Neural-network predictions.

ML-r2SCAN meta-GGA run on Y₂Zn₃Sb (#12) finished: estimated energy band gap = 0.00 eV
ML-r2SCAN meta-GGA run on palladium, Cu at infinite dilution finished: enthalpy of solution from the pure element = -0.19 eV
ML-HSE06 hybrid DFT run on AgMnH₆ (#2) finished: high-frequency dielectric constant = 5.28
ML-r2SCAN+rVV10 with HSE06 band edges run on monolayer phosphorene on Ru(11-20) (remark: this method failed a lab check) finished: electron injection barrier = 0.68 eV
ML-r2SCAN+rVV10 run on MoSe₂ (0001) covered by PdAs₂ (100), coincidence cell 2 (remark: this method failed a lab check) finished: ideal work of separation (W_sep) = 0.35 J/m^2
ML-r2SCAN meta-GGA run on Y2Th2UO10 (R-3m), (01-18) surface finished: surface energy per unit area = 0.97 J/m^2
ML-r2SCAN meta-GGA run on amorphous SiO₂/HfO₂ with a mixed-oxide dipole layer (75% Ta, 25% Dy) (remark: a learned potential made the glass; this method failed a lab check; the HfO2 is largely crystalline) finished: threshold voltage shift = -0.148 V
ML-r2SCAN with HSE06 band edges run on Au₃ScO₆ (#2), carbon replacing oxygen (C_O) (remark: further charges may be stable) finished: (0/-) charge transition level above the VBM = 1.68 eV
ML-r2SCAN meta-GGA run on AuCu₃ contact on Ge (100) finished: interface energy E_int = 0.85 J/m^2
ML-HSE06 on a learned potential's paths run on SiRu6O3NH2Cl2 (P-1), Si migration by the interstitial mechanism, charge: 1, path: the easiest finished: migration barrier = 1.42 eV
ML-r2SCAN meta-GGA run on Ni₃Al contact on AlGaN₂ (000-1) finished: interface energy E_int = 2.06 J/m^2
ML-r2SCAN meta-GGA run on Pt₃Sn contact on SiGe (100) finished: interface energy E_int = -0.86 J/m^2
ML-r2SCAN meta-GGA run on SrCaCdP₂ (#62), neutral cadmium vacancy defect (Vac_Cd), cadmium-rich environment finished: defect formation energy = 2.19 eV
ML-r2SCAN+rVV10 run on Cu₃In (100) (Pmmn) covered by CrO₂ (101) (remark: this method failed a lab check) finished: ideal work of separation (W_sep) = 1.98 J/m^2
ML-HSE06 + spin-orbit coupling run on In0.1875Al0.125Ga0.6875P/In0.0625Al0.875Ga0.0625As0.8125Sb0.1875 on Al0.875Ga0.125As(001) (remark: this method failed a lab check) finished: conduction band offset (In₀.₀₆₂₅Al₀.₈₇₅Ga₀.₀₆₂₅As₀.₈₁₂₅Sb₀.₁₈₇₅ relative to In₀.₁₈₇₅Al₀.₁₂₅Ga₀.₆₈₇₅P) = -0.03 eV
ML-r2SCAN meta-GGA run on Rb₂LiVO₄ (#36) (remark: without LO-TO splitting) finished: highest phonon wavenumber at q = 0 (without LO–TO splitting) = 893 cm^-1
ML-r2SCAN meta-GGA run on glassy W₀.₆₆Ni₀.₁₈B₀.₁₆ (remark: a learned potential made the glass) finished: formation energy per atom = 0.19 eV per atom
ML-r2SCAN+rVV10 with HSE06 band edges run on Fe (110)/BaAgP (10-12) contact, coincidence cell 3 (remark: this method failed a lab check) finished: electron injection barrier = 0.32 eV
ML-r2SCAN with HSE06's shift run on Zr₀.₄₁Te₀.₃₃Al₀.₁₅La₀.₁₁O₁.₈₇ glass (remark: a learned potential made the glass; this method failed a lab check) finished: estimated Tauc gap = 4.09 eV
an ML model of a dielectric-dependent hybrid + spin-orbit coupling run on β-Al1.5In0.5O3/β-Al0.5Ga1.5O3 on β-Ga2O3(−201) (remark: this method failed a lab check) finished: valence band offset (β-Al₁.₅In₀.₅O₃ relative to β-Al₀.₅Ga₁.₅O₃) = -0.03 eV
an ML model of a dielectric-dependent hybrid + spin-orbit coupling run on PbTi₀.₅Zr₀.₅O₃/AgTaO₃ grown on KNbO₃(001) (remark: this method failed a lab check) finished: conduction band offset (AgTaO₃ relative to PbZr₀.₅Ti₀.₅O₃) = -0.26 eV
ML-r2SCAN meta-GGA run on Ni₂PtGa (#225) (remark: without LO-TO splitting) finished: highest phonon wavenumber at q = 0 (without LO–TO splitting) = 237 cm^-1
ML-r2SCAN+rVV10 with HSE06 band edges run on monolayer phosphorene on Ir(111) (remark: this method failed a lab check) finished: electron injection barrier = 0.39 eV
ML-r2SCAN+rVV10 run on Sb (0001) in contact with rock salt-type LiCl (110) (remark: this method failed a lab check) finished: separation work = 0.22 J/m^2
ML-r2SCAN with HSE06 band edges run on Tl3Ga5O12 (Ia-3d), interstitial H, in the growth that favours it most (remark: further charges may be stable) finished: formation energy with the Fermi level at midgap = -0.44 eV
ML-r2SCAN meta-GGA run on ordered Ba₀.₂Sr₀.₂Ca₀.₆ (#63) finished: enthalpy of formation = 0.03 eV per atom
ML-r2SCAN with HSE06 band edges run on Ca₆ZrO₈ (#225), phosphorus replacing oxygen (P_O) (remark: further charges may be stable) finished: (+/0) charge transition level above the VBM = 2.50 eV
ML-r2SCAN+rVV10 with HSE06 band edges run on MgCu₂ (110)/ScN (100) contact (remark: this method failed a lab check) finished: electron injection barrier = -0.04 eV
ML-GW (G0W0 from r2SCAN) run on Ag2SeS3 (Cc) finished: estimated energy band gap = 2.22 eV
an ML model of a learned potential run on Ge₀.₅Se₀.₂S₀.₁₉Si₀.₁₁ glass finished: mass density ρm = 3.93 g/cm^3
ML-r2SCAN meta-GGA run on Eu₃Y(PO₄)₄ (#8) finished: estimated energy band gap = 0.35 eV
ML-r2SCAN meta-GGA run on Cs₂Cr₂O₇ (#15) finished: enthalpy of formation = -2.05 eV per atom